Surrogate-model predictions

We ran ML-r2SCAN+rVV10 on Pm-3m HoRh(110)/Fm-3m Ag(100) and found that its work of separation is 2.4 J/m².
When Fd-3m C(100)/Cmce KO(110) is calculated with ML-r2SCAN+rVV10, the work of separation is 0.9 J/m².
When P6_3/mmc NiSb(10-11)/P4/nmm BaHfN2(001) is calculated with ML-r2SCAN+rVV10 (remark: this method failed a lab check: work of separation), the work of separation is 1.4 J/m².
When P4/nmm ThOTe(001) on Pnma SrH2(011) is calculated with ML-r2SCAN+rVV10, the work of separation is 0.3 J/m².
When Fm-3m YB12(111)/P6_3/mmc Er(0001) is calculated with ML-r2SCAN+rVV10, the work of separation is 4.7 J/m².
We ran ML-r2SCAN+rVV10 on P63/mmc Be(0001) on R-3m RbHoO2(0001) (remark: this method failed a lab check: work of separation) and found that its work of separation is 0.4 J/m².
When P63/mmc Pt2B(0001) on C2/c BiO2(100) is calculated with ML-r2SCAN+rVV10 (remark: this method failed a lab check: work of separation), the work of separation is 0.9 J/m².
When Fm-3m ScAs(100)/I4/m Ti5Se4(100) is calculated with ML-r2SCAN+rVV10, the work of separation is 0.4 J/m².